Estimates, from a fitted model

Columns: ML-estimated bandgap [eV]; ML-estimated Debye temperature [K]; ML-estimated volume per atom [Å³]; ML-estimated bulk modulus K [GPa]
Rb2VCu0.08Ag0.92S4 = 1.80 180 28.1 20
K2Zn6Te3Se4 = 2.15 192 27.3 30
Tb3Ag3Se11 = 1.19 208 24.1 56
CsHf2O6 = 4.63 316 15.87 100
Y3AlS6 = 3.09 331 22.5 75
double perovskite Sr2TmSbO6 = 4.07 465 13.82 150
Pb0.98Ba0.02Se = 0.25 165 28.9 51
NiSc2Se4 = 0.75 274 21.3 66
Lu0.71Er0.29VO4 = 3.65 409 12.99 140
Sr3N2 (Ia-3) = 1.02 287 23.0 61
Sc2FeP3O12 = 3.17 564 12.60 90
Sn2SbS1.08Se0.92I3 = 1.56 144 33.3 21
Mn4S3 = 1.66 344 16.56 60
RbZn0.2W1.8O6 (Fd-3m) = 3.40 295 14.82 90
Rb3AsO4 = 4.89 229 19.77 34
Cu0.3168S3Ag0.0032Bi2 = 0.76 190 24.9 47